Surrogate-model predictions

estimated r2SCAN+rVV10 gives the Te2O5(10-1) [P21]/PdF4(100) [Fdd2] interface a work of interfacial separation of 0.88 J/m^2.

estimated r2SCAN+rVV10 predicts that the Fe(111) [Im-3m]/BaMg2As2(10-11) [P-3m1] interface (remark: this method failed a lab check: work of separation) has a work of interfacial separation of 1.25 J/m^2.

estimated r2SCAN+rVV10 predicts that the LaCd(110) [Pm-3m]/CuGaS2(101) [I-42d] interface (remark: this method failed a lab check: work of separation) has a work of interfacial separation of 1.81 J/m^2.

estimated r2SCAN+rVV10 gives the ThP(100) [Fm-3m]/Cs2O(0001) [R-3m] interface (remark: this method failed a lab check: work of separation) a work of interfacial separation of 0.33 J/m^2.

estimated r2SCAN+rVV10 gives Fm-3m Pt(111) on Ia-3 In2O3(100) (remark: this method failed a lab check: work of separation) a work of interfacial separation of 1.66 J/m^2.

estimated r2SCAN+rVV10 predicts that the TiO2(110) [P42/mnm]/AlSb(100) [F-43m] interface has a work of interfacial separation of 1.14 J/m^2.

estimated r2SCAN+rVV10 predicts that SiO2(0001) (quartz structure) covered by Zn(0001) (remark: this method failed a lab check: a work of adhesion's change between two substrates) has a work of separation (WoS) of 0.21 J/m^2.

estimated r2SCAN+rVV10 gives the NbN(10-12) [P-6m2]/YZn(110) [Pm-3m] interface a work of interfacial separation of 3.68 J/m^2.

estimated r2SCAN+rVV10 predicts that I4/mcm Nb5Si3(110) on P63/mmc Zn(0001) has a work of interfacial separation of 3.29 J/m^2.

estimated r2SCAN+rVV10 gives the Tm(10-10) [P63/mmc]/KErS2(0001) [R-3m] interface (remark: this method failed a lab check: work of separation) a work of interfacial separation of 0.76 J/m^2.

estimated r2SCAN+rVV10 predicts that the TiB2(10-12) [P6/mmm]/SrZn2As2(0001) [P-3m1] interface (remark: this method failed a lab check: work of separation) has a work of interfacial separation of 2.04 J/m^2.

estimated r2SCAN+rVV10 predicts that R-3m Ba3V2O8(0001) on Pnma CaSc2O4(001) has a work of interfacial separation of 0.79 J/m^2.

estimated r2SCAN+rVV10 gives the ScNi2(100) [Fd-3m]/Nd2O2S(0001) [P-3m1] interface (remark: this method failed a lab check: work of separation) a work of interfacial separation of 1.81 J/m^2.

estimated r2SCAN+rVV10 gives the Mo2N(001) [I41/amd]/NbB(010) [Cmcm] interface a work of interfacial separation of 4.23 J/m^2.

estimated r2SCAN+rVV10 gives CaTiO3(001) (orthorhombic perovskite structure) covered by Ce(111) (remark: this method failed a lab check: a work of adhesion's change between two substrates) a work of separation (WoS) of 1.79 J/m^2.

estimated r2SCAN+rVV10 predicts that R-3m NaScO2(10-14) on Pm-3m RbCaF3(100) has a work of interfacial separation of 1.19 J/m^2.

estimated r2SCAN+rVV10 gives the FeAl3Si2(001) [Pbcn]/Ag(110) [Fm-3m] interface a work of interfacial separation of 2.48 J/m^2.

estimated r2SCAN+rVV10 predicts that the Na(110) [Im-3m]/ErMg(110) [Pm-3m] interface has a work of interfacial separation of 0.88 J/m^2.

estimated r2SCAN+rVV10 gives the Mg(10-10) [P63/mmc]/YSi2(10-10) [P6/mmm] interface a work of interfacial separation of 1.51 J/m^2.

estimated r2SCAN+rVV10 gives the TmN(100) [Fm-3m]/Rb2SnCl6(100) [Fm-3m] interface a work of interfacial separation of 0.25 J/m^2.

estimated r2SCAN+rVV10 predicts that the Hf2Te(001) [C2/m]/Cs2TeBr6(100) [Fm-3m] interface (remark: this method failed a lab check: work of separation) has a work of interfacial separation of 0.39 J/m^2.

estimated r2SCAN+rVV10 gives P63/mmc Ru(0001) on P6/mmm ScB2(10-11) a work of interfacial separation of 4.23 J/m^2.

estimated r2SCAN+rVV10 gives the PtF4(010) [Fdd2]/NaRhO2(0001) [R-3m] interface a work of interfacial separation of 2.31 J/m^2.

estimated r2SCAN+rVV10 predicts that Cu(111) on YVO4(100) (zircon structure) (remark: this method failed a lab check: a work of adhesion's change between two substrates) has a work of separation (WoS) of 0.74 J/m^2.